Machine-learning estimates, not calculations

Calculations on C on O's site next to Y on Ge's site in alpha-quartz GeO2 [P3121] with ML-estimated HSE06 yield a binding energy (positive if they attract) (C_O(+2) + Y_Ge(0) → C_O–Y_Ge(+2)) of 3.15 eV.

With surrogate HSE06, we obtain for the C_Ga-Ti_Ga pair in wurtzite GaN a binding energy (positive if they attract) (C_Ga(+1) + Ti_Ga(+1) → C_Ga–Ti_Ga(+2)) of 0 eV.

With ML-estimated HSE06, we obtain for the C_As-H_i pair in zinc-blende GaAs a binding energy when E_F lies at the valence band's top of 1.36 eV.

Calculations on the nearest-neighbour configuration of Mg occupying one C site and Ga on the C sublattice in diamond with ML-estimated HSE06 yield an equilibrium binding energy at the valence band's top of 4.7 eV.